Estimates for ideal, clean interfaces

| compound | method | work of separation [J/m²] |
|---|---|---|
| marcasite-type NiSb2(010)/CsCl-type VTc(110) | ML-predicted r²SCAN+rVV10 | 2.43 |